Estimates from a network trained on simulations for possibly hypothetical materials (not first-principles results):

YAlVCoS2O13 (space group P-4) | ML-HSE06 hybrid DFT | predicted band gap Eg: 2.91 eV
glassy Zn25Sn12.3Mg6.6O56.1 | ML-r2SCAN meta-GGA (remark: a learned potential made the glass) | static dielectric constant: 13.6